# Predictions of a model fitted to DFT for materials that may not exist

With ML-r2SCAN+rVV10, we obtain for a dilute C solute on P's site in P (space group Cmce) a solution energy relative to the elemental solute of 1.47 eV.